- RbUCu2PS8 (Pm-3m): ML-DFT-r2SCAN ε∞ (r2SCAN) 6.77
- CuRbSeS (I2_12_12_1): ML-HSE06, on the structure from r2SCAN+rVV10 ε∞ (HSE06) 5.41
- Ho2Zn(SO4)2(SeO3)2 (P-1): ML-DFT-r2SCAN optical dielectric constant 3.02
- BiTe5Mo2Br2O3 (C2/c): ML-r2SCAN+U and HSE06 optical dielectric constant 8.8
- C7H8Cl2O4 (P1): ML-DFT-r2SCAN optical dielectric constant 2.57
- BeSiAs2 (P-43m): ML-DFT-r2SCAN optical dielectric constant 9.7
- Ca2TiO4 (I-42d): ML-DFT-r2SCAN optical dielectric constant 3.20
- RhB3O6 (Ibam): ML-DFT-r2SCAN ε∞ (r2SCAN) 4.05
- Zr6Ti3NiPb2Cl2O20 (P-1): ML-HSE06, on the structure from r2SCAN+rVV10 ε∞ (HSE06) 4.52
- Ba2BN2F (Pnma): ML-DFT-HSE06 optical dielectric constant 3.52
- MgZnS2 (P3m1): ML-DFT-HSE06 optical dielectric constant 4.45
- ZnBiPTe (Pmn2_1): ML-DFT-r2SCAN ε∞ (r2SCAN) 13.8
- HfGe2O6 (P42/mnm): ML-DFT-r2SCAN ε∞ (r2SCAN) 4.27
- AgGa5S8 (F-43m): ML-DFT-r2SCAN optical dielectric constant 7.69
- Na4NpO5 (I4/m): ML-DFT-r2SCAN optical dielectric constant 3.46
- K3BiO3 (I-43m): ML-DFT-r2SCAN optical dielectric constant 3.01
- Na2CeMnO4 (I-4m2): ML-DFT-HSE06 optical dielectric constant 4.09
- FeHfF6 (Immm): ML-DFT-HSE06 optical dielectric constant 2.02
- YCuO2 (P6_3/mmc): ML-DFT-r2SCAN ε∞ (r2SCAN) 4.60
- YLu6GaFe2S14 (P2_12_12_1): ML-DFT-HSE06 optical dielectric constant 6.34
- Na(NH3)2Br (C2/c): ML-DFT-r2SCAN optical dielectric constant 2.45
- Gd2GeWO8 (I-4): ML-HSE06, on the structure from r2SCAN+U optical dielectric constant 4.07
- ScAsO3 (Pnma): ML-HSE06, on the structure from r2SCAN+U optical dielectric constant 4.60
- CsCaP3O9 (P-6c2): ML-DFT-r2SCAN optical dielectric constant 2.35
- GaAsW2O8 (Cmmm): ML-DFT-HSE06 optical dielectric constant 5.89
- Ba2SiS2Se2 (P2_1/m): ML-r2SCAN and r2SCAN+rVV10 optical dielectric constant 4.73
- SrMg3O4 (P4_2/mnm): ML-DFT-r2SCAN ε∞ (r2SCAN) 3.20
- BaMgAsBr (P4/nmm): ML-DFT-HSE06 optical dielectric constant 5.43
- Ca3WO6 (P2_1/c): ML-DFT-r2SCAN ε∞ (r2SCAN) 4.03
- Ba4PbF10 (I4/mmm): ML-DFT-HSE06 optical dielectric constant 2.36
- LiCdSiNbO6 (Pc): ML-DFT-HSE06 optical dielectric constant 4.09
- CaLaMnTaO6 (Pc): ML-DFT-HSE06 optical dielectric constant 4.22